Approximate values: calculated results with some random noise added.

Approximate r²SCAN | V_Mo-mediated Ga_Mo diffusion in bcc molybdenum (Im-3m) | vacancy–solute binding energy (positive values indicate attraction) | about 0.31 eV
In this work, the vacancy–solute binding energy (positive values indicate attraction) for V_Au-mediated Ni_Au diffusion in fcc gold (Fm-3m) (remark: 2 of the search's elastic bands or relaxations gave no result, which could hide a lower path) at the approximate r²SCAN level is about 0.1 eV.
The entry for vanadium migration by the vacancy mechanism in Rh (Fm-3m, fcc, on Rh's site, paired with a vacancy of Rh) records the approximate r²SCAN vacancy–solute binding energy (positive values indicate attraction) as about -0.11 eV.
For the vacancy–solute binding energy (positive values indicate attraction) for V_Cu-mediated Ta_Cu diffusion in fcc copper (Fm-3m), the approximate r²SCAN value is about 0.04 eV.
The short answer is that the approximate r²SCAN vacancy–solute binding energy (positive values indicate attraction) for Pd migration by the vacancy mechanism in Mo (Im-3m, bcc, on Mo's site, paired with a vacancy of Mo) is about 0.49 eV.
Turning to V_Pt-mediated Mn_Pt diffusion in fcc platinum (Fm-3m) (remark: In r2SCAN the guest polarises the host, so that the supercell has 16 Bohr magnetons at the lowest form, and 8 at the saddle), the approximate r²SCAN vacancy–solute binding energy (positive values indicate attraction) amounts to 0.05 eV.
For a system consisting of V_Ta-mediated Mo_Ta diffusion in bcc elemental tantalum (Im-3m), the approximate r²SCAN vacancy–solute binding energy (positive values indicate attraction) is about 0.11 eV.
Evaluating the vacancy–solute binding energy (positive values indicate attraction) for V_Mo-mediated Al_Mo diffusion in bcc molybdenum (Im-3m) with approximate r²SCAN gives about 0.15 eV.
Approximate r²SCAN puts the vacancy–solute binding energy (positive values indicate attraction) for V_Cu-mediated Zn_Cu diffusion in fcc copper (Fm-3m) at about 0.0 eV.
Going by approximate r²SCAN, the vacancy–solute binding energy (positive values indicate attraction) for V_Ru-mediated Cr_Ru diffusion in hcp elemental ruthenium (P63/mmc) should be 0.03 eV.
The vacancy–solute binding energy (positive values indicate attraction) for V_Au-mediated Mn_Au diffusion in fcc gold (Fm-3m), according to approximate r²SCAN, is 0.06 eV.
The table lists the approximate r²SCAN vacancy–solute binding energy (positive values indicate attraction) for V_Au-mediated Cu_Au diffusion in fcc gold (Fm-3m) as about 0.0 eV.
For V_Pt-mediated Si_Pt diffusion in fcc platinum (Fm-3m) (remark: The final single points moved r2SCAN's barrier by -0.10 eV, so it depends on the k-points, or on which electronic state a run finds), the approximate r²SCAN vacancy–solute binding energy (positive values indicate attraction) is 0.26 eV.
As for V_Ru-mediated Nb_Ru diffusion in hcp elemental ruthenium (P63/mmc), the vacancy–solute binding energy (positive values indicate attraction) with approximate r²SCAN comes out at about 0.23 eV.
The approximate r²SCAN vacancy–solute binding energy (positive values indicate attraction) for V_Mo-mediated Zr_Mo diffusion in bcc molybdenum (Im-3m) is about 0.1 eV.
Property: vacancy–solute binding energy (positive values indicate attraction); system: V_W-mediated Ga_W diffusion in bcc wolfram (Im-3m); approximate r²SCAN value: about 0.4 eV.
The vacancy–solute binding energy (positive values indicate attraction) that approximate r²SCAN assigns to V_Ti-mediated In_Ti diffusion in hcp titanium (P63/mmc) is about 0.11 eV.
For V_Rh-mediated Mo_Rh diffusion in fcc metallic rhodium (Fm-3m), the approximate r²SCAN vacancy–solute binding energy (positive values indicate attraction) is about -0.02 eV.
